- C₂₀H₁₂CuN₂O₄ (P2₁/c): ML-r²SCAN with spin–orbit coupling SOC-induced valence-band spin splitting 0.00 meV
- SrSnSbAtO₄ (Cmcm): ML-r²SCAN with spin–orbit coupling SOC-induced valence-band spin splitting 0.00 meV
- K₂Y₆CdTeH₂₀F₆ (Fm-3m): ML-r²SCAN with spin–orbit coupling SOC-induced valence-band spin splitting 0.00 meV
- C₇H₄Cu₂N₆ (P2₁2₁2₁): ML-r²SCAN with spin–orbit coupling SOC-induced valence-band spin splitting 1.85 meV